Learned estimates of DFT results for possibly hypothetical materials

At the ML-r²SCAN and r²SCAN+rVV10 level, monoclinic Sr3P2 in C2/m shows a static dielectric constant of 15.

According to ML-r2SCAN, Sb3Ga5O12 in Ia-3d (remark: without LO-TO splitting) has a highest phonon wavenumber at q = 0 (without LO–TO splitting) of 753 cm⁻¹.